In0.25Ga0.75As0.125P0.875/AlAs on GaAs(001)
functional: ML-HSE06 + spin-orbit coupling
remark: this method failed a lab check
hole barrier from the first layer into the second: 0.23 eV

ZnS0.125Te0.875/In0.1875Al0.8125As on In0.375Al0.625As(001)
functional: ML-HSE06 + spin-orbit coupling
remark: this method failed a lab check
hole barrier from the first layer into the second: 0.40 eV

interface of In0.8125Al0.1875As0.625P0.375 with InGaP (50% In) grown on GaAs0.75P0.25(001)
functional: ML-HSE06 + spin-orbit coupling
remark: this method failed a lab check
hole barrier from the first layer into the second: 0.47 eV

interface of AlGaAs (18.75% Al) with GaPSb (25% Sb) grown on GaAs(001)
functional: ML-HSE06 + spin-orbit coupling
remark: this method failed a lab check
hole barrier from the first layer into the second: -0.19 eV

interface of Si0.03125Ge0.875Sn0.09375 with Ge grown on Si(110)
functional: ML-HSE06 + spin-orbit coupling
remark: this method failed a lab check
hole barrier from the first layer into the second: 0.18 eV

interface of AlPSb (81.25% Sb) with In0.5Al0.1875Ga0.3125As grown on InAs(001)
functional: ML-HSE06 + spin-orbit coupling
remark: this method failed a lab check
hole barrier from the first layer into the second: 0.06 eV

interface of SiGe (78.125% Ge) with ZnCdS (37.5% Zn) grown on Si(001)
functional: ML-HSE06 + spin-orbit coupling
remark: this method failed a lab check
hole barrier from the first layer into the second: 1.84 eV

interface of InGaAs (50% In) with In0.25Ga0.75As0.25Sb0.75 grown on CdSe(001)
functional: ML-HSE06 + spin-orbit coupling
remark: this method failed a lab check
hole barrier from the first layer into the second: -0.38 eV